compound  space group  system  method  result
TiNbB$_3$  Cmcm, #63  (111)-oriented surface  ML-PBEsol  surface energy 3.48 J/m²
RuAs$_2$  Pa$\bar{3}$, #205  -  ML-r²SCAN, quasi-harmonic to first order  direction-averaged linear expansion coefficient α$_L$(300 K) computed with the r2SCAN functional 6.9 10⁻⁶/K
Zn$_2$Cd$_2$CuS$_5$  P$\bar{4}$3m, #215  -  ML-r2SCAN  enthalpy of formation -0.71 eV atom⁻¹
Sc$_6$ZnSn$_2$S$_{14}$  P3, #143  -  ML-r²SCAN and PBEsol+U  high-frequency relative permittivity 8.1